# Output of a DFT surrogate for real and hypothetical materials

ML-r²SCAN+rVV10 with HSE06 band edges run on trigonal MgI2(0001) grown on tetragonal Cu2CdSnS4(001) finished: valence offset (film less substrate) = -1.68 eV
ML-r²SCAN+rVV10 with HSE06 band edges run on trigonal MgI2(0001) grown on tetragonal Bi2OS2(001) finished: valence offset (film less substrate) = -1.33 eV
ML-r²SCAN+rVV10 with HSE06 band edges run on zircon-type ZrSiO4(100) grown on tetragonal BaTiO3(100), coincidence cell 2 finished: valence offset (film less substrate) = -0.91 eV
ML-r²SCAN+rVV10 with HSE06 band edges run on SnSe(010) (Cmcm) grown on monoclinic Ba2ZnO3(001) finished: valence offset (film less substrate) = 2.58 eV
ML-r²SCAN+rVV10 with HSE06 band edges run on cubic KZnF3(100) grown on orthorhombic Pb3O4(110) finished: valence offset (film less substrate) = -2.10 eV
ML-r²SCAN+rVV10 with HSE06 band edges run on rhombohedral RbSmS2(0001) grown on monoclinic Cu2GeSe3(010) (remark: 4f levels left out) finished: valence offset (film less substrate) = 0.30 eV
ML-r²SCAN+rVV10 with HSE06 band edges run on tetragonal InGaP2(100) [zincblende (110)] grown on tetragonal ZrO2(100) finished: valence offset (film less substrate) = 3.38 eV
ML-r²SCAN+rVV10 with HSE06 band edges run on rhombohedral Fe2O3(01-12) grown on monoclinic Ta2O5(100) finished: valence offset (film less substrate) = 0.82 eV
ML-r²SCAN+rVV10 with HSE06 band edges run on cubic AlP(110) grown on rock-salt NaH(100) finished: valence offset (film less substrate) = 1.44 eV
ML-r²SCAN+rVV10 with HSE06 band edges run on P-3m1 MgCl2(0001) on Fm-3m HfO2(110), fit 2 finished: valence offset (film less substrate) = -2.84 eV
ML-r²SCAN+rVV10 with HSE06 band edges run on cubic NaBr(110) grown on orthorhombic BaSiN2(010) finished: valence offset (film less substrate) = -3.02 eV
ML-r²SCAN+rVV10 with HSE06 band edges run on α-Cr2O3(01-12) grown on orthorhombic InGaN2(010) [wurtzite (10-10)] finished: valence offset (film less substrate) = -1.00 eV
ML-r²SCAN+rVV10 with HSE06 band edges run on Fm-3m PbS(100) on I-42d CuAlS2(101), fit 2 finished: valence offset (film less substrate) = 0.64 eV
ML-r²SCAN+rVV10 with HSE06 band edges run on rhombohedral KHoS2(10-14) grown on scheelite-type SrZnF4(112) (remark: 4f levels left out) finished: valence offset (film less substrate) = 4.24 eV
ML-r²SCAN+rVV10 with HSE06 band edges run on monoclinic HfSe3(10-1) grown on cubic HfO2(110) finished: valence offset (film less substrate) = 2.66 eV
ML-r²SCAN+rVV10 with HSE06 band edges run on orthorhombic Pb3O4(100) grown on monoclinic Al2Ge2O7(100) finished: valence offset (film less substrate) = 1.40 eV